However they are worded, all statements below give machine-learned estimates of the named method's results, not calculations or measurements. Some random noise has been added.

Within ML-estimated DFT (r2SCAN), the segregation energy (dopant energy at the best interface site minus that inside the semiconductor) for a single Te atom replacing Ge at the boundary between germanium(111) and a film of nickel monosilicide (remark: an idealized interface) comes to -2.6 eV.
With the ML-estimated DFT (r2SCAN) functional, the segregation energy for an interstitial Pt atom at the interface between PdSn4 and silicon(110) (remark: an idealized interface) works out to -1.46 eV.
[ML-estimated DFT (r2SCAN)] The segregation energy (dopant energy at the best interface site minus that inside the semiconductor) for interstitial Au at the junction of Ti3Cu4 and silicon(100) (remark: an idealized interface) is about -2.73 eV.
For the segregation energy (minimum dopant energy over interface sites minus its energy within the semiconductor) for Se on the Si sublattice at the interface of Hf3Si2 on silicon(100) (remark: an idealized interface), the ML-estimated DFT (r2SCAN) value is -2.4 eV.
ML-estimated DFT (r2SCAN) energy of segregation (dopant at the optimal interface site minus dopant in the semiconductor) for a single Zn atom replacing Si at the buried interface of erbium-covered silicon(111) (remark: an idealized interface): -1.6 eV.
Here the bulk-to-interface segregation energy for a single Mo interstitial at the germanium(110) face beneath a layer of molybdenum (remark: an idealized interface) is given by ML-estimated DFT (r2SCAN) as -3.5 eV.
The ML-estimated DFT (r2SCAN) result for the interface segregation energy (referenced to the dopant inside the semiconductor, negative if the best interface site attracts it) of an extra Li atom between lattice sites at the boundary between germanium(111) and a film of aluminum (fcc) (remark: an idealized interface) is about -0.6 eV.
The short answer is that the ML-estimated DFT (r2SCAN) segregation energy (dopant energy at the best interface site minus that inside the semiconductor) for the Fe_i defect at the interface of germanium(110) with an overlayer of lanthanum (remark: an idealized interface) is -2.78 eV.
The predicted bulk-to-interface transfer energy (dopant energy at the best interface site minus that in the semiconductor) for the a-Al2O3/Si3Ge(001) interface with the Ta_i defect (remark: an idealized interface; a learned potential made the glass), using ML-estimated DFT (r2SCAN), is -1.6 eV.
The ML-estimated DFT (r2SCAN) result for the dopant segregation energy (best interface site relative to the semiconductor interior, negative if the interface is preferred) of substitutional B where alpha-FeSi2 (tetragonal) meets germanium(100) (remark: an idealized interface) is about -1.35 eV.
The best-site segregation energy obtained with ML-estimated DFT (r2SCAN) for interstitial N located at the silicon(100)/niobium digermanide boundary (remark: an idealized interface) is -1.5 eV.
What does ML-estimated DFT (r2SCAN) give for the interface segregation energy (lowest-energy interface site minus semiconductor bulk site) of B occupying one Ge site placed at the Yb3Si5 (AlB2 type with ordered vacancies)-on-germanium(100) interface (remark: an idealized interface)? -0.3 eV.
With exchange and correlation described by ML-estimated DFT (r2SCAN), the best-site segregation energy for one Al atom in place of a host Ge atom at the boundary between germanium(111) and a film of ZrMo2 (relaxed from COD 1522745) (remark: an idealized interface) is -1.0 eV.
The value we adopt for the ML-estimated DFT (r2SCAN) segregation energy per dopant atom of one Cu atom in an interstitial position at the interface between niobium and silicon(110) (remark: an idealized interface) is -2.1 eV.
With ML-estimated DFT (r2SCAN), the solute segregation energy (energy with the dopant at its preferred interface site less that with it in the semiconductor) for a substitutional N atom where yttrium monosilicide meets SiGe(110) (remark: an idealized interface) is about -2.4 eV.
Our ML-estimated DFT (r2SCAN) estimate of the segregation energy per dopant atom for scandium on silicon(100) with an extra Pt atom between lattice sites at the interface (remark: an idealized interface) is about -3.7 eV.
For As occupying one Ge site placed at the titanium carbide-on-germanium(111) interface (remark: an idealized interface), the solute segregation energy (energy with the dopant at its preferred interface site less that with it in the semiconductor) expected from ML-estimated DFT (r2SCAN) is -1.33 eV.
Entry for C on a host lattice site at the buried interface of zinc-covered silicon(111) (remark: an idealized interface): ML-estimated DFT (r2SCAN) bulk-to-interface transfer energy (dopant energy at the best interface site minus that in the semiconductor) = 0.0 eV.
